A fitted model's guesses for known or invented materials (not simulated directly):

We ran ML-DFT-r2SCAN on Ba5La2MgAl9Pd3 (space group No. 193) and found that its estimated band gap is 0.00 eV.

We ran ML-DFT-r2SCAN on Fe12Ni15Ag3Ge3Ir5 (space group Pm) and found that its estimated band gap is 0.00 eV.

When BiCuMgS3 (space group P21/m) is calculated with ML-rev-vdW-DF2, the estimated band gap is 0.45 eV.

We ran ML-DFT-r2SCAN on Ba5InRu2O11 (space group No. 62) and found that its estimated band gap is 0.43 eV.

When YMg3Pd2 (space group No. 36) is calculated with ML-DFT-r2SCAN, the estimated band gap is 0.00 eV.

When Pd2ZrCuAu2Al3 (space group No. 123) is calculated with ML-DFT-r2SCAN, the estimated band gap is 0.00 eV.

We ran ML-DFT-r2SCAN on Fe2CoBe (space group No. 99) and found that its estimated band gap is 0.00 eV.

We ran ML-r2SCAN+rVV10 on ScMnSb3SO8 (space group Fdd2) and found that its estimated band gap is 1.76 eV.

When Li2ThPbWS7 (space group No. 166) is calculated with ML-r2SCAN+rVV10, the estimated band gap is 0.13 eV.

When Sc3Zr2Sn3 (space group No. 193) is calculated with ML-DFT-r2SCAN, the estimated band gap is 0.00 eV.

When Li2Mg2ScGaCu2 (space group P4mm) is calculated with ML-DFT-r2SCAN, the estimated band gap is 0.00 eV.

When TlHCl (space group No. 139) is calculated with ML-r2SCAN+rVV10, the estimated band gap is 3.35 eV.